Machine-learning estimates, not calculations

Within estimated r²SCAN+rVV10, cubic AlP(110) on a tetragonal ZnSnP2(110) substrate is found to have a work of separation of 2.07 J/m².

Within estimated r²SCAN+rVV10, Cd(0001) on NiSi(111) (MnP structure) (remark: this method has passed no lab check, and failed one on pairs that react) is found to have a work of separation of 1.6 J/m².

cubic Al(100) on a rhombohedral MoB2(01-12) substrate was studied in estimated r²SCAN+rVV10, where its work of separation equals 3.07 J/m².

Within estimated r²SCAN+rVV10, hexagonal Zr(0001) on an orthorhombic Bi2SiO5(100) substrate (remark: this method failed a lab check: work of separation) is found to have a work of separation of 4.57 J/m².